Estimates from a network trained on simulations for known or invented materials (not simulated directly)

ML-r²SCAN run on Zr2Ga2C2N (I4/mmm) finished: interband ε2 (5 eV) = 9.4
ML-r²SCAN run on Sn6AlZr2 (P-3m1) finished: interband ε2 (5 eV) = 8.22
ML-r²SCAN run on La8RhNi3Cu4 (R-3m) finished: interband ε2 (5 eV) = 5.68
ML-r²SCAN run on La6YRh4 (F-43m) finished: interband ε2 (5 eV) = 6.73